Surrogate-model predictions

Q: What does ML-HSE06 give for Br on N's site next to In on Ga's site in wurtzite GaN (remark: shallow levels aren't counted)?
A: The transition level for +2/0 relative to the VBM is 2.81 eV.

Task: estimate the ML-HSE06 result for a nearest-neighbor pair of substitutional S on the Si sublattice and a Ge atom occupying a Si site in beta-SiC (remark: shallow levels aren't counted).
Answer: +2/+1 thermodynamic level (from VBM) 1.74 eV

Q: What does ML-predicted HSE06 give for a P_O substitution beside a Cd atom occupying an Al site in θ-Al2O3 [C2/m] (remark: shallow levels aren't counted)?
A: The -1/-2 level relative to the VBM is 3.87 eV.

Task: estimate the estimated HSE06 result for the B_Sn-Mg_Sn complex in rutile SnO2 (remark: shallow levels aren't counted).
Answer: energy of the -1/-2 transition above the valence band top 1.65 eV

Task: estimate the surrogate HSE06 result for the 1NN complex of the Y-on-Hf substitution with substitutional Be on the Hf site in hafnon, HfSiO4 (remark: shallow levels aren't counted).
Answer: transition level for -1/-2 relative to the VBM 1.71 eV

Q: What does ML-estimated HSE06 give for In on Hf's site next to Y on Hf's site in monoclinic HfO2 [P21/c] (remark: shallow levels aren't counted)?
A: The +1/0 level, VBM-referenced is 0.28 eV.

Q: What does estimated HSE06 give for a complex of a Se_N substitution and interstitial O in wurtzite AlN (remark: shallow levels aren't counted)?
A: The location of ε(+2/+1) above the valence band edge is 0.37 eV.

Q: What does ML-HSE06 give for Lu on Hf's site next to Si on Hf's site in HfZrO4 [Pc] (an ordered alloy) (remark: shallow levels aren't counted)?
A: The location of ε(+1/0) above the valence band edge is 0.63 eV.